Predictions of a model fitted to DFT (not simulated directly).

Q: What does ML-r2SCAN give for V6GaRu (Cmmm)?
A: The G is 75 GPa.